Estimates, from a fitted model

Each compound, then its ML-estimated high-frequency dielectric constant
Mg1 O3 Sr1 = 3.18
Ba2Ga2Fe3S8 = 5.6
Cs1 O2 Yb1 = 3.66
S7 Si2 Tm2 = 5.3
Al0.41In0.05Ga0.5184B0.0216N = 4.69
Al1 Cs1 Se2 = 3.81
Cl7 Ir1 Li1 Rb2 = 3.46
Br7 Cs5 Pb1 = 2.87